Surrogate-model predictions

praseodymium oxybromide (001) (P4/nmm) with a niobium gallium carbide (0001) (P6_3/mmc) overlayer by surrogate r2SCAN+rVV10 (remark: this method failed a lab check: work of separation) => interface separation energy 0.82 J/m²